Learned estimates of DFT results for possibly hypothetical materials (not first-principles results):

thallium antimony disulfide [R-3m, no. 166], (10-11) facet, from the bulk band edges by ML-HSE06 => ionisation energy 4.3 eV
amorphous Al61Si34Sn5 oxide by ML-r2SCAN+rVV10 (remark: a learned potential made the glass) => gravimetric density 3.1 g/cm^3
Cs4BeCd5Te2S6 [P21] by ML-r2SCAN+rVV10 => heat of formation -1.0 eV atom⁻¹
Ti$_5$Zn$_3$Ni$_5$Ge$_2$ [P-62m, no. 189] by ML-r²SCAN => estimated energy band gap 0.0 eV
Ti$_6$TlSb [Amm2, no. 38], (211) facet by ML-r2SCAN+rVV10 => vacuum work function 3.9 eV
Ag2GeTeO6 [R3] by ML-r2SCAN, quasi-harmonic to first order => r²SCAN orientation-averaged coefficient of linear thermal expansion at 300 K 9 ×10⁻⁶ K⁻¹
Hf$_6$ZnGa [P4/mmm, no. 123] by ML-r²SCAN => shear modulus G 62 GPa
ScRhSi$_2$ [Pnma, no. 62], (001) facet by ML-r2SCAN+rVV10 => vacuum work function 4.1 eV
BiNi$_2$Se$_3$ in bilayer form by ML-r2SCAN+rVV10 (remark: this method failed a lab check) => W$_{sep}$ 0.49 J m⁻²
interface between IrSn and InGaP$_2$(001) by ML-r²SCAN => energy per unit interface area 0.6 J m⁻²
KBiNa$_2$S$_3$ [P-1, no. 2] by ML-r²SCAN => electron band mass 1.1 m₀
V$_8$Zn [I4/mmm, no. 139], (105) facet by ML-r²SCAN => vacuum work function 4.5 eV
amorphous SiO2/HfO2 with an oxide layer of 75% Po and 25% Tb by ML-r²SCAN (remark: a learned potential made the glass; this method failed a lab check; the HfO2 is largely crystalline) => threshold voltage shift -0.79 V
Pd3V on amorphous HfO2 by ML-r²SCAN (remark: a learned potential made the glass; this method failed a lab check) => effective work function 4.5 eV
Al$_x$Ga$_{1-x}$As (x = 0.0625)/Al$_{0.8125}$Ga$_{0.1875}$As$_{0.875}$P$_{0.125}$ interface, (001) orientation, at the in-plane lattice constant of ZnTe by ML-HSE06 with spin–orbit coupling (remark: this method failed a lab check) => band offset VBM(Al$_{0.0625}$Ga$_{0.9375}$As) − VBM(Al$_{0.8125}$Ga$_{0.1875}$As$_{0.875}$P$_{0.125}$) 0.4 eV
TaNb$_3$V$_8$ [P3m1, no. 156] by ML-r²SCAN => bulk modulus 200 GPa
Ca$_2$Au$_{12}$Si$_7$ [P-3, no. 147] by ML-HSE06 => estimated energy band gap 0.0 eV
LiGeSeS [Fddd] by ML-r²SCAN (remark: without LO-TO splitting) => highest-frequency Γ mode without LO–TO splitting 394 cm⁻¹
CsHf$_6$GaS$_{12}$ [P2$_1$/m, no. 11] by ML-r²SCAN => heat of formation -1.7 eV atom⁻¹
Mg$_2$PbSnP$_4$ [I-4, no. 82], interstitial hydrogen atom by ML-HSE06 (remark: further charges may be stable) => (+/0) defect level above the top of the valence band 1.4 eV
calcium-ferrite-type CaCr$_2$O$_4$ by ML-r2SCAN+U (remark: without LO-TO splitting) => highest-frequency Γ mode without LO–TO splitting 697 cm⁻¹
SrCeAl2Ni6 [P3m1] by ML-r2SCAN+rVV10 => plasma frequency 2.5 eV
crystalline Ni$_3$YN$_4$ electrode on a-ZrO$_2$ by ML-r²SCAN (remark: a learned potential made the glass; this method failed a lab check) => effective work function 3.9 eV
Hf$_{0.5}$Si$_{0.29}$La$_{0.15}$Y$_{0.06}$O$_{1.895}$ glass by ML-r2SCAN+rVV10 (remark: a learned potential made the glass) => energy of formation from the elements -3.5 eV atom⁻¹
La$_4$Pd$_2$ThTe$_8$ [C2, no. 5] by ML-r²SCAN => estimated energy band gap 1.0 eV
Sb$_{60}$Se$_{17}$Te$_{23}$ glass by ML-r2SCAN with HSE06's shift (remark: a learned potential made the glass; this method failed a lab check) => estimated Tauc gap 0.4 eV
GaAs$_{1-x}$Sb$_x$ (x = 0.6875)/In$_{0.375}$Al$_{0.1875}$Ga$_{0.4375}$Sb interface, (001) orientation, at the in-plane lattice constant of In$_{0.125}$Al$_{0.875}$Sb by ML-HSE06 with spin–orbit coupling (remark: this method failed a lab check) => band offset VBM(GaAs$_{0.3125}$Sb$_{0.6875}$) − VBM(In$_{0.375}$Al$_{0.1875}$Ga$_{0.4375}$Sb) 0.1 eV
SrCd$_2$BeSe$_4$ [I-4, no. 82] by ML-r2SCAN and r2SCAN+rVV10 => ion-clamped dielectric constant 5.9
Ti$_{0.85}$Si$_{0.15}$O$_2$ glass by ML-r2SCAN+rVV10 (remark: a learned potential made the glass) => gravimetric density 3.6 g/cm^3
LaPd2Al5 [Immm], (103) surface by ML-r²SCAN => vacuum work function 4.1 eV
Mo7ReC8 [P-6m2] by ML-r²SCAN => heat of formation -0.1 eV atom⁻¹
Os(0001) on ZrN(001) (rock salt structure) by ML-r2SCAN+rVV10 (remark: this method failed a lab check) => ideal work of separation 3.5 J m⁻²